ML-r2SCAN+rVV10 with HSE06 band edges predicts that I4/mmm Gd2BiO2(001) on P2/c Lu2WO6(100) (remark: this method failed a lab check; 4f levels left out) has a barrier height ΦBn of 0.34 eV.
ML-r2SCAN+rVV10 with HSE06 band edges gives R-3m Bi(01-12) on F-43m BeTe(110) (remark: this method failed a lab check) a barrier height ΦBn of 1.43 eV.
ML-r2SCAN+rVV10 with HSE06 band edges predicts that tetragonal TaO2(100) on orthorhombic Sr2Si(100) (remark: this method failed a lab check) has a barrier height ΦBn of 0.70 eV.
ML-r2SCAN+rVV10 with HSE06 band edges gives Pnma TiB(001) on Fm-3m HfO2(111) (remark: this method failed a lab check) a barrier height ΦBn of 1.41 eV.
ML-r2SCAN+rVV10 with HSE06 band edges gives cubic HfN(100) on cubic ZnAl2O4(100), coincidence cell 3 (remark: this method failed a lab check) a barrier height ΦBn of 1.99 eV.
ML-r2SCAN+rVV10 with HSE06 band edges gives Fm-3m Ag(111) on Fm-3m UN2(110) (remark: this method failed a lab check) a barrier height ΦBn of 0.32 eV.
ML-r2SCAN+rVV10 with HSE06 band edges predicts that Fm-3m Au(111) on P212121 KAs(001) (remark: this method failed a lab check) has a barrier height ΦBn of 1.03 eV.
ML-r2SCAN+rVV10 with HSE06 band edges predicts that tetragonal TaAs(101) on half-Heusler DyNiSb(110) (remark: this method failed a lab check; 4f levels left out) has a barrier height ΦBn of 0.12 eV.
ML-r2SCAN+rVV10 with HSE06 band edges predicts that CsCl-type PrMg(100) on orthorhombic perovskite BaTiO3(100) (remark: this method failed a lab check; 4f levels left out) has a barrier height ΦBn of 0.19 eV.
ML-r2SCAN+rVV10 with HSE06 band edges predicts that orthorhombic Hf3AlN(001) on hexagonal MoS2(0001), coincidence cell 2 (remark: this method failed a lab check) has a barrier height ΦBn of 0.57 eV.
ML-r2SCAN+rVV10 with HSE06 band edges gives hexagonal Tc(0001) on cubic GaAs(111)B (remark: this method failed a lab check) a barrier height ΦBn of 0.81 eV.
ML-r2SCAN+rVV10 with HSE06 band edges gives hexagonal Zn(0001) on monoclinic La2SiO5(100), coincidence cell 2 (remark: this method failed a lab check) a barrier height ΦBn of 2.48 eV.
ML-r2SCAN+rVV10 with HSE06 band edges predicts that tetragonal Pd4S(100) on cubic SiGe(110) (remark: this method failed a lab check) has a barrier height ΦBn of 0.76 eV.
ML-r2SCAN+rVV10 with HSE06 band edges predicts that hexagonal WN(10-10) on defect chalcopyrite ZnIn2Se4(100) (remark: this method failed a lab check) has a barrier height ΦBn of 0.13 eV.
ML-r2SCAN+rVV10 with HSE06 band edges gives CaF2-type NiSi2(111) on cubic InP(111)B (remark: this method failed a lab check) a barrier height ΦBn of 0.46 eV.
ML-r2SCAN+rVV10 with HSE06 band edges predicts that tetragonal Fe2B(001) on trirutile-type MgTa2O6(101) (remark: this method failed a lab check) has a barrier height ΦBn of 0.85 eV.
ML-r2SCAN+rVV10 with HSE06 band edges predicts that cubic ScS(100) on hexagonal CaIn2P2(0001) (remark: this method failed a lab check) has a barrier height ΦBn of 1.08 eV.
ML-r2SCAN+rVV10 with HSE06 band edges gives hexagonal Mg(0001) on orthorhombic Sr3P4(010) (remark: this method failed a lab check) a barrier height ΦBn of 0.42 eV.
ML-r2SCAN+rVV10 with HSE06 band edges predicts that Fm-3m Co2FeAl(111) on F-43m ZnS(110), fit 2 (remark: this method failed a lab check) has a barrier height ΦBn of 1.33 eV.
ML-r2SCAN+rVV10 with HSE06 band edges predicts that I4/mmm NbGa3(001) on Fdd2 Sr3P4(100), fit 3 (remark: this method failed a lab check) has a barrier height ΦBn of 0.51 eV.
ML-r2SCAN+rVV10 with HSE06 band edges gives tetragonal TiH2(101) on β-ThCl4(001) (remark: this method failed a lab check) a barrier height ΦBn of 0.86 eV.
ML-r2SCAN+rVV10 with HSE06 band edges gives CsCl-type HoRh(110) on orthorhombic SiSe2(110) (remark: this method failed a lab check; 4f levels left out) a barrier height ΦBn of 0.35 eV.
ML-r2SCAN+rVV10 with HSE06 band edges predicts that cubic La(100) on tetragonal Ba2ZrO4(001) (remark: this method failed a lab check) has a barrier height ΦBn of 0.22 eV.
ML-r2SCAN+rVV10 with HSE06 band edges gives tetragonal BaNb4O6(100) on cubic CdSe(100) (remark: this method failed a lab check) a barrier height ΦBn of -0.19 eV.